# Approximate values from a learned model for materials that may not exist (not simulated directly)

ML-r²SCAN+rVV10 gives the (101) surface of P2Au8ClF [Cmcm] an electron work function of 5.4 eV. ML-r²SCAN with HSE06 band edges predicts that arsenic replacing oxygen in Pb2NbO2(SeO3)2Cl [P21, monoclinic] (in the growth that favours it most) (remark: further charges may be stable) has a formation energy (E_F = E_g/2) of 3.9 eV. ML-r2SCAN meta-GGA predicts that Zn8Ti7TcN16 [P1, triclinic] has a predicted VBM–CBM gap of 0.7 eV. ML-HSE06 hybrid DFT gives the NbSiTe3(10-11) surface [P-31m, trigonal] (from the bulk band edges) a VBM depth below vacuum of 5.0 eV. ML-HSE06 + SOC predicts that the Ge/Al0.5Ga0.5As0.4375Sb0.5625 heterojunction on GaAs(110) (remark: this method failed a lab check) has a CBM of Al0.5Ga0.5As0.4375Sb0.5625 relative to Ge of 0.0 eV. ML-HSE06 hybrid DFT predicts that nitrogen replacing selenium in BeSe [F-43m, cubic] (remark: further charges may be stable) has an E(0/-) - E_VBM of 0.2 eV. ML-r2SCAN meta-GGA predicts that a dilute Hf impurity in beta-W has a solution enthalpy referenced to the pure solute element of 0.2 eV. ML-r2SCAN meta-GGA gives CaPd(AlO3)2 [Ibam, orthorhombic] (remark: without LO-TO splitting) a highest optical phonon frequency at Γ of 832 cm-1. ML-r²SCAN+rVV10 gives amorphous TiSiOxNy (Ti:Si = 82:18, O:N = 72:28) (remark: a learned potential made the glass) a Young's modulus E of 142 GPa. ML-r²SCAN+rVV10 predicts that the CdGaAsS(0 1 0) surface [Pca21, orthorhombic] has a VBM depth below vacuum of 5.3 eV. ML-r2SCAN meta-GGA gives a neutral silver vacancy in NdAgS2 [P21/c, monoclinic] (Ag-rich) an E_form of 0.9 eV. ML-r²SCAN+rVV10 gives Sr2AsI [R-3m] a hole mass of 2.7 m_e.